Predictions of a model fitted to DFT (not simulated directly).

PdTa2V2 (#127)
functional: ML-r²SCAN
CIE 1976 lightness: 81

O21Sr8V8 (#1)
functional: ML-r2SCAN+U
E(next same-spin CB) − E(lowest CB): 0.0 eV

O19Ta6Tc2 (#63)
functional: ML-r2SCAN+U
hole DOS mass m_dh: 7 m₀

Ba3Al10GeO20 (C2/m)
functional: ML-r²SCAN
hydrostatic pressure coefficient of the energy gap: 52 meV/GPa

Ag2I2Pt (#12)
functional: ML-r²SCAN
mass density: 7.9 g cm⁻³

H18N4O14 (#7)
functional: ML-r2SCAN+rVV10 shifted to the HSE06 gap
ν_d: 50

Sc12SnSe6SN4 (Pmmn)
functional: ML-r²SCAN
small-sphere absorption in water over the 700–1350 nm range: 10 μm²/μm³

Ba2GaZn (#123)
functional: ML-r²SCAN
lowest-energy plasmon: 9 eV

Ag3InS4Ti (#215)
functional: ML-r²SCAN
phonon free energy F_ph(50 K): 28 meV atom⁻¹

NiRh4Zn2Ge (P4/mmm)
functional: ML-r²SCAN
interband ε_2 at 0.75 eV: 31

Ge2MnS6 (#15)
functional: ML-r2SCAN+U
E(next same-spin CB) − E(lowest CB): 0.0 eV

Ce2Al17Ru4 (I-42m)
functional: ML-r²SCAN
resistivity × MFP, worst axis: 88 ×10⁻¹⁶ Ω m²

CdLiO4P (#33)
functional: ML-r²SCAN
highest LO frequency of the IR-active modes: 1149 1/cm

Zr3TiPt2N (Immm)
functional: ML-r²SCAN
estimated band gap including spin-orbit coupling: 0.0 eV

AuGa3IrRhTi3 (#174)
functional: ML-r²SCAN
interband ε_2 at 5 eV: 11

orthorhombic Cu3Sn(001) on monoclinic As2Te3(100)
functional: ML-r2SCAN+rVV10 with HSE06 band edges
remark: this method failed a lab check
p-type Schottky barrier: 0.5 eV